These calculated values have been blurred a little, so none is exact

wurtzite AlN (P63mc), B on Al's site next to C on N's site by approximate HSE06 -> binding energy (positive if they attract) (B_Al(0) + C_N(0) → B_Al–C_N(0)) 0.66 eV
beta-Si3N4 (P63/m), O atom occupying a N site next to O replacing a N atom by approximate HSE06 (remark: the host may rearrange around O_N–O_N(-2); the host may rearrange around O_N(-1)) -> association energy for O_N(-1) + O_N(-1) → O_N–O_N(-2) 0.6 eV
HfZrO4 (Pc), Al_Zr-V_O pair, an ordered alloy by approximate HSE06 -> thermodynamic charge transition level (+1/0) from the valence band 4.14 eV
4H-SiC, first-neighbour pair formed by one O atom in place of a host C atom and O substituting for C by approximate HSE06 -> binding energy in the neutral charge state 0.78 eV
monoclinic HfO2 (P21/c), C on O's site next to interstitial H by approximate HSE06 -> binding energy (positive if they attract) (C_O(-2) + H_i(+1) → C_O–H_i(-1)) 2.19 eV
orthorhombic YF3, K in interstitial configuration in the +1 charge state by approximate r2SCAN -> diffusion barrier (along [0 1 0]) 0.89 eV
La2O3 (P-3m1), vacancy-mediated Sn_La (V_La partner) in charge state -2, hexagonal by approximate r2SCAN -> migration enthalpy (within the (0 0 1) plane) 1.67 eV
alpha-Al2O3, Ga on Al's site next to Mg on Al's site by approximate HSE06 -> energy lowering upon pairing, Ga_Al(0) + Mg_Al(+1) → Ga_Al–Mg_Al(+1) -0.25 eV
beta-Ga2O3, N on O's site next to interstitial Li by approximate HSE06 -> binding energy with pair and constituents neutral 2.2 eV
wurtzite GaN, Mg_Ga-Mn_Ga pair by approximate HSE06 -> transition level above valence band (0/-1) 1.38 eV
silicon, Bi_Si bound to a nearest-neighbour Si vacancy [-1], unpaired electrons: 2 by approximate HSE06 (remark: If the spin changes on the way, to 0 unpaired electrons, the barrier in r2SCAN could be as low as 1.65 eV; If the spin changes on the way, to 0 unpaired electrons, the barrier in HSE06 could be as low as 1.52 eV) -> migration barrier (in all three dimensions) 1.62 eV
CaF2 (Fm-3m), La substituting for Ca directly beside La at a site normally held by Ca by approximate HSE06 (remark: the host may rearrange around La_Ca–La_Ca(-2); the host may rearrange around La_Ca(-1)) -> pair binding energy (La_Ca(-1) + La_Ca(-1) → La_Ca–La_Ca(-2)) 0.63 eV
monoclinic ZrO2 (P21/c), complex of a C_O substitution and a vacant O site by approximate HSE06 -> binding energy for C_O(-2) + v_O(+1) → C_O–v_O(-1) 0.96 eV
rhombohedral LaAlO3, substitutional Hf on the Al sublattice paired with a missing O atom by approximate HSE06 -> thermodynamic +3/+2 level above the valence band 2.55 eV
hexagonal BN, complex of C replacing a B atom and a B vacancy by approximate HSE06 (remark: v_B can rearrange into a lower defect) -> pair binding energy at total charge -1 2.65 eV
zinc-blende CdTe, V_Cd-V_Cd pair by approximate HSE06 (remark: v_Cd–v_Cd(0) can rearrange into a lower defect; the host may rearrange around v_Cd–v_Cd(0); v_Cd–v_Cd can rearrange into a lower defect) -> binding energy with pair and constituents neutral 0.92 eV
α-quartz SiO2, nearest-neighbour pair of the P_Si substitutional defect and substitutional C on the O site by approximate HSE06 -> binding energy (positive if they attract) (C_O(0) + P_Si(+1) → C_O–P_Si(+1)) 0.94 eV
ZnTe (F-43m), Cu hopping via vacancies, zinc-blende, on Zn's site, paired with a vacancy of Zn, charge -2, unpaired electrons: 1 by approximate r2SCAN (remark: At the lowest form or the saddle a carrier is only weakly bound, and spreads over much of the supercell) -> migration barrier (in all three dimensions) 1.41 eV
zinc-blende GaSb (F-43m), Zn on Ga's site next to a vacancy of Ga by approximate HSE06 -> binding energy (positive if they attract) (Zn_Ga(-1) + v_Ga(-2) → Zn_Ga–v_Ga(-3)) -0.37 eV
bixbyite Sc2O3, nearest-neighbor pair of N substituting for O and a Mg atom occupying a Sc site by approximate HSE06 -> +3/+2 level, VBM-referenced 1.48 eV